Rough figures, taken from calculations and perturbed at random

monoclinic hafnium oxide, complex formed by substitutional N on the O site and F at an interstitial site (N_{O}–F_{i}) by approximate HSE (remark: N_O–F_i can rearrange into a lower defect; F_i can rearrange into a lower defect) -> binding energy (positive if they attract) (N_O(-1) + F_i(-1) → N_O–F_i(-2)) 0.28 eV
bixbyite indium oxide (Ia-3), complex formed by substitutional Sn on the In site and F at an interstitial site (Sn_{In}–F_{i}) by approximate HSE (remark: F_i can rearrange into a lower defect) -> binding energy (positive if they attract) (between neutral defects) 1.98 eV
β-gallium oxide, complex formed by substitutional F on the O site and substitutional Ge on the Ga site (F_{O}–Ge_{Ga}) by approximate HSE -> binding energy (positive if they attract) (Fermi level at the host's own trapped hole's level) -0.74 eV
B3 aluminum arsenide, complex formed by substitutional O on the As site and substitutional Si on the Al site (O_{As}–Si_{Al}) by approximate HSE -> binding energy (positive if they attract) (between neutral defects) 1.61 eV